Machine-learning estimates, not calculations

surrogate DFT-HSE06 run on wurtzite gallium(III) nitride, interstitial manganese atom adjacent to an yttrium substitutional on gallium finished: binding energy of the complex for Y_Ga× + Mnᵢ• ⇌ (Y_Ga–Mnᵢ)• (positive if bound) = 0.27 eV
ML-DFT-HSE06 run on monoclinic HfO2 in P21/c, interstitial F next to interstitial Na finished: binding energy of the complex for Fermi energy at the conduction band edge (positive if bound) = 0.31 eV